These calculated values have been blurred a little, so none is exact.

If you need the band offset VBM(BaTiO<sub>3</sub>) − VBM(AlInP<sub>2</sub>) for orthorhombic perovskite barium titanate (010) deposited on tetragonal AlInP<sub>2</sub> (100) [zincblende (110)], approximate r²SCAN+rVV10 with HSE06 band edges gives -3.26 eV.
System: Si<sub>Hf</sub>-W<sub>Hf</sub> in monoclinic hafnium(IV) oxide (P2<sub>1</sub>/c); functional: approximate PBE0; binding energy (Si<sub>Hf</sub><sup>0</sup> + W<sub>Hf</sub><sup>0</sup> → (Si<sub>Hf</sub>-W<sub>Hf</sub>)<sup>0</sup>, energy released on pairing): -0.15 eV.
With the approximate r²SCAN+rVV10 with HSE06 band edges functional, the E<sub>c</sub> − E<sub>F</sub> at the interface for the rock salt-type potassium chloride (110)–aluminum (111) interface works out to 2.26 eV.
Within the approximate r²SCAN approximation, the bulk-to-interface segregation energy ΔE<sub>seg</sub> (GaAs bulk reference) for phosphorus occupying the arsenic site at the boundary between the Al<sub>0.25</sub>Ga<sub>0.75</sub>As layer and the underlying GaAs(001) (1.56×10¹⁴ per cm²) takes the value 0.03 eV.
Approximate HSE | Te<sub>Si</sub>-C<sub>i</sub> in elemental silicon (remark: the host may rearrange around Te_Si–C_i(0)) | binding energy (neutral defects, energy released on pairing) | 1.80 eV
This section concerns the junction between Al<sub>0.125</sub>Ga<sub>0.875</sub>As and GaAs<sub>0.875</sub>Sb<sub>0.125</sub> on a (001) GaAs<sub>0.875</sub>Sb<sub>0.125</sub> substrate, whose band offset CBM(GaAs<sub>0.875</sub>Sb<sub>0.125</sub>) − CBM(Al<sub>0.125</sub>Ga<sub>0.875</sub>As) in approximate HSE06 + spin-orbit coupling is -0.15 eV.
For the (2-/3-) level's depth below the conduction band minimum for C<sub>Si</sub>-V<sub>Si</sub> in 4H-carborundum (remark: C_Si–v_Si can rearrange into a lower defect), the approximate HSE value is about 0.2 eV.
Going by approximate r²SCAN, the bulk-to-interface segregation energy ΔE<sub>seg</sub> (Si<sub>0.5</sub>Ge<sub>0.5</sub> bulk reference) for magnesium substituted for germanium or silicon at the interface of Si<sub>0.5</sub>Ge<sub>0.5</sub> grown on Si(111) (1.95×10¹⁴ per cm²) (remark: the alloy is an ordered stand-in) should be 0.00 eV.
What does approximate HSE give for the binding energy (neutral defects, energy released on pairing) of Ge<sub>Si</sub>-S<sub>Si</sub> in elemental silicon? about -0.54 eV.
Approximate HSE predicts the bulk-to-interface segregation energy ΔE<sub>seg</sub> (In<sub>0.5</sub>Al<sub>0.5</sub>As bulk reference) for phosphorus occupying the arsenic site at the boundary between the In<sub>0.5</sub>Al<sub>0.5</sub>As layer and the underlying In<sub>0.5</sub>Ga<sub>0.5</sub>As(001) (1.44×10¹⁴ per cm²) to be about 0.04 eV.
The table lists the approximate HSE binding energy (neutral defects, energy released on pairing) for Al<sub>Si</sub>-C<sub>i</sub> in elemental silicon (remark: Al_Si–C_i can rearrange into a lower defect) as 1.3 eV.
The short answer is that the approximate r²SCAN+rVV10 with HSE06 band edges band offset CBM(GeH) − CBM(Mo<sub>0.75</sub>W<sub>0.25</sub>Te<sub>2</sub>) for GeH on Mo0.75W0.25Te2 is about 1.05 eV.
The approximate HSE prediction for the binding energy (neutral defects, energy released on pairing) of C on As's site next to interstitial Li in zinc-blende GaAs (F-43m) is about 1.73 eV.
Turning to C migration by the vacancy mechanism in HfO2 (Pca21, polar orthorhombic, on O's site, paired with a vacancy of O, charge 0), the approximate r²SCAN upper bound on the 3D migration barrier amounts to 2.1 eV.
According to approximate HSE06 + spin-orbit coupling, the band offset VBM(GaAs<sub>0.4375</sub>Sb<sub>0.5625</sub>) − VBM(GaSb) for the junction between GaAs<sub>0.4375</sub>Sb<sub>0.5625</sub> and gallium antimonide on a (110) GaSb substrate equals -0.26 eV.
